Calculated results with some random noise added

baddeleyite-type HfO2, nearest-neighbor pair of substitutional W on the Hf sublattice and Sn at a Hf site by approximate HSE06 → reaction energy gain for Sn_Hf(0) + W_Hf(+2) → Sn_Hf–W_Hf(+2) 0.51 eV
sapphire (Al2O3), C_Al-Zn_Al complex by approximate HSE06 (remark: C_Al–Zn_Al(-6) has rearranged away from the named sites; the host may rearrange around C_Al–Zn_Al(-6); C_Al–Zn_Al(-6) may not be converged; the host may rearrange around C_Al(-3)) → stabilization energy of the pair in C_Al(-3) + Zn_Al(-1) + 2 e⁻ → C_Al–Zn_Al(-6) 2.21 eV
cubic In2O3, first-neighbour pair formed by one N atom in place of a host O atom and one Ga atom in place of a host In atom by approximate HSE06 → binding energy (positive if they attract) (Ga_In(0) + N_O(0) → Ga_In–N_O(0)) 0.03 eV
wurtzite AlN, B replacing an Al atom paired with a Be atom occupying an Al site by approximate HSE06 → pair binding energy at total charge 0 0.28 eV